README: all listed values are machine-learned estimates of what the stated method would give and should not be cited as calculations or measurements. Some random noise has been added.

Modelling the dopant-decorated vacancy GaV in Ge with an interstitial Pd atom attached with surrogate DFT-HSE06, one finds that the incremental binding energy (separate cluster and interstitial minus the combined complex, all neutral) is about 3.46 eV.
The association energy for neutral pair from neutral constituents (> 0 is attractive) for a Hf-for-Si substitution adjacent to a Pt interstitial (Hf_Si–Pt_i) in zinc-blende Si0.5Ge0.5 (chemically ordered alloy), according to surrogate DFT-HSE06, is 1.5 eV.
What does surrogate DFT-HSE06 give for the Eb (positive if bound) for neutral defects of vanadium on a lattice site adjacent to Fe on a lattice site in diamond-cubic germanium? about 2.25 eV.
Here the binding energy (positive if they attract) (between neutral defects) for substitutional bromine on the germanium site neighboring substitutional lithium on the germanium site in zinc-blende Si<sub>0.5</sub>Ge<sub>0.5</sub> (long-range-ordered alloy) is given by surrogate DFT-HSE06 as 3.71 eV.
Estimated stepwise interstitial binding energy for an interstitial Li atom added to the S4V cluster in diamond-cubic Ge (Fd3̄m) (remark: all defects neutral) (surrogate DFT-HSE06): 1.5 eV.
